Machine-learning estimates, not calculations

## cubic TiIr3(111) on an orthorhombic YFeO3(110) substrate
ML-estimated r2SCAN+rVV10 results
remark: this method failed a lab check: work of separation
work of separation: 2.5 J/m²

## Pnma Pd3B(001) on Ibam V6Si5(011)
ML-estimated r2SCAN+rVV10 results
work of separation: 3.4 J/m²

## rhombohedral Sb(0001) on a NaCl-type InTe(100) substrate
ML-estimated r2SCAN+rVV10 results
work of separation: 0.4 J/m²

## orthorhombic LaLuO3(100) on a rhombohedral NaHoS2(10-14) substrate
ML-estimated r2SCAN+rVV10 results
work of separation: 1 J/m²

## cubic Sc3InN(110) on a tetragonal CuAl2(211) substrate
ML-estimated r2SCAN+rVV10 results
work of separation: 2.3 J/m²

## trigonal Zr5Te6(11-20) on a cubic MgTe2(110) substrate
ML-estimated r2SCAN+rVV10 results
remark: this method failed a lab check: work of separation
work of separation: 1.4 J/m²

## rhombohedral AgScO2(01-12) on a rhombohedral SbI3(10-11) substrate
ML-estimated r2SCAN+rVV10 results
work of separation: 0.3 J/m²

## Fm-3m PtSn2(111) on Pm-3m HfRu(111)
ML-estimated r2SCAN+rVV10 results
work of separation: 3.8 J/m²